Surrogate-model predictions

A defect pair of Ag at a substitutional site and In at a substitutional site in diamond cubic Si [Fd-3m, cubic] was studied in estimated HSE06 hybrid DFT (remark: shallow levels aren't counted), where its (+/0) donor level above the valence band equals 0.17 eV.